Surrogate-model predictions

Task: estimate the ML-estimated r2SCAN+rVV10 result for P21212 Pd7Se4(010) on P-4m2 CdZnTe2(112) [zincblende (110)] (remark: this method failed a lab check: work of separation).
Answer: work of separation 1 J/m²

Task: estimate the ML-estimated r2SCAN+rVV10 result for a film of PdHg (101) on TiAl3 (001).
Answer: work of separation 2.85 J/m²

Task: estimate the ML-estimated r2SCAN+rVV10 result for Y(0001) on Ca-ended CaZrO3(010) (orthorhombic perovskite structure) (remark: this method failed a lab check: a work of adhesion's change between two substrates).
Answer: work of separation 1.65 J/m²

Task: estimate the ML-estimated r2SCAN+rVV10 result for F-43m AlAs(100) on P42/nmc Zn3P2(001).
Answer: work of separation 1.42 J/m²

Q: What does ML-estimated r2SCAN+rVV10 give for Pnma Ir2Si(001) on I-42d CuInS2(101) (remark: this method failed a lab check: work of separation)?
A: The work of separation is 1.86 J/m².

Q: What does ML-estimated r2SCAN+rVV10 give for a film of LiAlSi (110) on rhombohedral LaAlO3 (11-20)?
A: The work of separation is 1.59 J/m².

Task: estimate the ML-estimated r2SCAN+rVV10 result for Fm-3m Na2O(110) on Fm-3m SrS(100).
Answer: work of separation 0.55 J/m²

Task: estimate the ML-estimated r2SCAN+rVV10 result for a film of HfC (100) on PtSn (10-10).
Answer: work of separation 1.72 J/m²

Task: estimate the ML-estimated r2SCAN+rVV10 result for Fm-3m Pt(110) on Pm-3m ScPd3(100).
Answer: work of separation 4.44 J/m²

Task: estimate the ML-estimated r2SCAN+rVV10 result for a film of SrS2 (100) on Ge (100).
Answer: work of separation 0.98 J/m²

Q: What does ML-estimated r2SCAN+rVV10 give for a film of SrSn2As2 (0001) on Cs2ZrCl6 (110) (remark: this method failed a lab check: work of separation)?
A: The work of separation is 0.2 J/m².

Q: What does ML-estimated r2SCAN+rVV10 give for Pm-3m ScPt(110) on Fd-3m Si(111) (remark: this method failed a lab check: work of separation)?
A: The work of separation is 3.06 J/m².

Task: estimate the ML-estimated r2SCAN+rVV10 result for a film of LiGa (111) on hexagonal BN (0001) (remark: this method failed a lab check: work of separation).
Answer: work of separation 0.3 J/m²

Task: estimate the ML-estimated r2SCAN+rVV10 result for a K (110)/Nb2C (0001) stack (remark: this method has passed no lab check, and failed one on pairs that react).
Answer: work of separation 0.97 J/m²

Task: estimate the ML-estimated r2SCAN+rVV10 result for a film of NbAs (103) on Nb5B6 (010).
Answer: work of separation 3.96 J/m²

Task: estimate the ML-estimated r2SCAN+rVV10 result for a film of FeP2 (010) on Ba3SiO5 (110).
Answer: work of separation 1.25 J/m²

Task: estimate the ML-estimated r2SCAN+rVV10 result for Pm-3m NdZn(110) on Pm-3m SrMnO3(100) (remark: this method failed a lab check: work of separation).
Answer: work of separation 3.33 J/m²

Task: estimate the ML-estimated r2SCAN+rVV10 result for a film of Ag2ZnSnS4 (001) on AgCl (100).
Answer: work of separation 0.7 J/m²

Task: estimate the ML-estimated r2SCAN+rVV10 result for a film of GdSb (100) on As2S3 (010) (remark: this method failed a lab check: work of separation).
Answer: work of separation 0.91 J/m²

Q: What does ML-estimated r2SCAN+rVV10 give for P63/mmc Ru(10-10) on P-3m1 MgBr2(0001) (remark: this method failed a lab check: work of separation)?
A: The work of separation is 0.43 J/m².

Task: estimate the ML-estimated r2SCAN+rVV10 result for a film of FeNi3 (111) on Pd13Te3 (111).
Answer: work of separation 3.17 J/m²

Q: What does ML-estimated r2SCAN+rVV10 give for a film of tetragonal MoO2 (101) on Be (10-10)?
A: The work of separation is 2.76 J/m².

Q: What does ML-estimated r2SCAN+rVV10 give for a film of Ir2P (111) on HoAs (100)?
A: The work of separation is 2.4 J/m².

Q: What does ML-estimated r2SCAN+rVV10 give for Im-3m Li(110) on Fm-3m SrF2(110) (remark: this method failed a lab check: work of separation)?
A: The work of separation is 0.64 J/m².

Task: estimate the ML-estimated r2SCAN+rVV10 result for a film of MoGe2 (001) on PtCoO2 (0001).
Answer: work of separation 5.1 J/m²

Task: estimate the ML-estimated r2SCAN+rVV10 result for a film of Pt2Si3 (0001) on Ru (0001).
Answer: work of separation 3.72 J/m²

Q: What does ML-estimated r2SCAN+rVV10 give for a film of ZrGe2 (010) on Sr3Ti2O7 (001) (remark: this method failed a lab check: work of separation)?
A: The work of separation is 2.37 J/m².

Q: What does ML-estimated r2SCAN+rVV10 give for a film of cubic C (100) on Xe (111)?
A: The work of separation is 0.53 J/m².

Q: What does ML-estimated r2SCAN+rVV10 give for P42/mnm IrO2(101) on P63/mmc MoS2(0001) (remark: this method failed a lab check: work of separation)?
A: The work of separation is 0.48 J/m².

Task: estimate the ML-estimated r2SCAN+rVV10 result for a film of ZrAl3 (001) on RbF (100) (remark: this method failed a lab check: work of separation).
Answer: work of separation 0.56 J/m²

Q: What does ML-estimated r2SCAN+rVV10 give for a film of Be (0001) on In6S7 (001) (remark: this method failed a lab check: work of separation)?
A: The work of separation is 1.05 J/m².

Task: estimate the ML-estimated r2SCAN+rVV10 result for a film of Hf5Ge3 (10-11) on BaTe3 (101) (remark: this method failed a lab check: work of separation).
Answer: work of separation 2.36 J/m²